Machine-learning estimates, not calculations

1. zinc-blende ZnS, Ga on Zn's site next to interstitial Li: ML-HSE06 neutral-state association energy 1.32 eV
2. corundum (Al2O3), vanadium in an interstitial position adjacent to Ni in an interstitial position: ML-HSE06 E_bind (positive means attraction) for Ni_i⁰ + vanadium_i⁻ -> (Ni_i-vanadium_i)⁻ 1.33 eV
3. wurtzite GaN, complex of a Hf atom occupying a Ga site and a Te atom occupying a N site: surrogate HSE06 binding energy (positive if they attract) (Hf_Ga(+1) + Te_N(+1) → Hf_Ga–Te_N(+2)) -0.57 eV
4. silicon, Mn_i interstitial paired with a Na atom at an interstitial site: estimated HSE06 (remark: shallow levels aren't counted) +2/+1 level relative to the VBM 0.65 eV
5. bulk hexagonal BN, La-on-B substitution paired with one Mg atom in place of a host B atom at nearest-neighbour distance: ML-HSE06 binding energy (attraction positive) for La_B(0) + Mg_B(-1) → La_B–Mg_B(-1) 0.73 eV
6. 4H-SiC, interstitial Na next to interstitial Na: surrogate HSE06 energy released by the reaction Na_i(+1) + Na_i(+1) + 2 e⁻ → Na_i–Na_i(0) -0.02 eV
7. monoclinic ZrO2 [P21/c], F_O-Ni_i pair: ML-predicted HSE06 binding energy with pair and constituents neutral 0.53 eV
8. HfZrO4 [Pc], interstitial H atom in the first coordination shell of the Zr_i defect, an ordered alloy: estimated HSE06 complex binding energy with E_F at the conduction band's bottom 0.49 eV